| formula | space group | system | theory | E_mig [eV] |
|---|---|---|---|---|
| Y2O3 | Ia-3 | O migration by the vacancy mechanism, charge: -2, path: the easiest | ML-HSE06 on a learned potential's paths | 0.97 |
| InP | F-43m, no. 216 | phosphorus diffusing interstitially, path: the easiest | ML-r²SCAN+rVV10 on a learned potential's paths | 0.74 |
| La3MgPd8 | R3m, no. 160 | lanthanum vacancy diffusion, path: the easiest | ML-r²SCAN on a learned potential's paths | 1.20 |
| SrFeO3 | P2_1/c, no. 14 | strontium vacancy diffusion, ion charge: 2, path: the easiest | ML-HSE06 on a learned potential's paths | 2.18 |
| Ba3P6O6N8 | P-3, no. 147 | barium vacancy diffusion, ion charge: 2, path: the easiest | ML-HSE06 on a learned potential's paths | 2.04 |
| Ba3MgAg3 | C2/m, no. 12 | silver vacancy diffusion, path: the easiest | ML-r²SCAN on a learned potential's paths | 0.83 |
| Sc8HfN6 | R-3, no. 148 | nitrogen vacancy diffusion, path: the easiest | ML-r²SCAN on a learned potential's paths | 3.31 |
| AgAuS | Pnma | Ag migration by the interstitial mechanism, charge: 1, path: the easiest | ML-HSE06 on a learned potential's paths | 0.15 |
| Sr3TeO6 | R-3, no. 148 | strontium vacancy diffusion, ion charge: 2, path: the easiest | ML-r²SCAN on a learned potential's paths | 1.16 |
| RaPdPN | P4/nmm | Ra migration by the interstitial mechanism, path: the easiest | ML-r²SCAN on a learned potential's paths | 0.71 |
| ZrTa2Zn | P4/mmm, no. 123 | zirconium diffusing interstitially, path: the easiest | ML-r²SCAN on a learned potential's paths | 0.29 |
| YMgFe6Au9 | P-1 | Au migration by the interstitial mechanism, path: the easiest | ML-r²SCAN on a learned potential's paths | 0.27 |
| HfSn4Pb2O12 | Pm, no. 6 | oxygen vacancy diffusion, ion charge: -2, path: the easiest | ML-HSE06 on a learned potential's paths | 0.75 |
| Y6Co2Sb | Immm | Y migration by the interstitial mechanism, path: the easiest | ML-r²SCAN on a learned potential's paths | 0.48 |
| Cr(SO4)F | P-1 | S migration by the vacancy mechanism, charge: 2, path: the easiest | ML-HSE06 on a learned potential's paths | 2.50 |
| Ba4Rh2In3 | C2/m, no. 12 | rhodium diffusing interstitially, path: the easiest | ML-r²SCAN on a learned potential's paths | 0.74 |
| SrMgZn3 | P4/nmm, no. 129 | zinc diffusing interstitially, path: the easiest | ML-r²SCAN on a learned potential's paths | 0.19 |
| SrGe4O9 | P-6c2, no. 188 | strontium diffusing interstitially, ion charge: 2, path: the easiest | ML-r²SCAN on a learned potential's paths | 2.03 |
| ZnGaSbS | R3m, no. 160 | zinc vacancy diffusion, ion charge: 2, path: the easiest | ML-r²SCAN+rVV10 on a learned potential's paths | 0.96 |
| Hf3Ta4Ge2 | P-6 | Hf migration by the interstitial mechanism, path: the easiest | ML-r²SCAN on a learned potential's paths | 0.55 |
| LaRh4Si4 | Amm2, no. 38 | silicon vacancy diffusion, path: the easiest | ML-r²SCAN on a learned potential's paths | 1.69 |
| ZnBeS2 | P3m1, no. 156 | zinc vacancy diffusion, ion charge: 3, path: the easiest | ML-r²SCAN+rVV10 on a learned potential's paths | 1.04 |
| LiNb3O8 | C2/c, no. 15 | lithium vacancy diffusion, ion charge: 1, path: the easiest | ML-r²SCAN on a learned potential's paths | 1.12 |
| MgV2O6 | C2/m | Mg migration by the interstitial mechanism, charge: 2, path: the easiest | ML-HSE06 on a learned potential's paths | 0.57 |